{"formula": "AlOPSr", "sg": "P6₃mc, no. 186", "xc": "ML-r²SCAN", "intensity of the strongest infrared line [km/mol]": 1054}
{"formula": "La₃MoSe₇", "sg": "P2₁2₁2₁, no. 19", "xc": "ML-r2SCAN+U and HSE06", "intensity of the strongest infrared line [km/mol]": 495}
{"formula": "Ga₂MnO₈Te", "sg": "Cmmm, no. 65", "xc": "ML-r2SCAN+U and HSE06", "intensity of the strongest infrared line [km/mol]": 3141}
{"formula": "ZnCoF6", "sg": "P-1", "xc": "ML-r2SCAN and HSE06", "intensity of the strongest infrared line [km/mol]": 644}